Machine-learning estimates, not calculations

surrogate r2SCAN+rVV10 predicts that a film of cubic Ni(100) on cubic Pt(111) has an ideal work of separation (W_sep) of 4.87 J/m². surrogate r2SCAN+rVV10 predicts that a film of orthorhombic CaSnO3(010) on cubic SrTiO3(110) has an ideal work of separation (W_sep) of 1.9 J/m². surrogate r2SCAN+rVV10 gives a film of hexagonal InN(10-10) on orthorhombic CsS(011) an ideal work of separation (W_sep) of 0.77 J/m². surrogate r2SCAN+rVV10 gives a film of trigonal MgBe2N2(10-11) on orthorhombic CsS(011) an ideal work of separation (W_sep) of 0.31 J/m².